Estimated by a model fitted to DFT

ML-r2SCAN+rVV10 predicts that Fm-3m LaBi(100) on P-6m2 MoP(10-11) has a work per unit area to separate the interface into two free surfaces of 1.86 J m-2.